# Values estimated by a neural network

At the ML-RPBE level, a (0001)-oriented surface of Ti3HfN4 in No. 194 shows an adsorption energy of N by RPBE of -0.9 eV. According to ML-DFT-HSE06, Sr2NiPtO6 in Cm has a predicted band gap of 0.4 eV.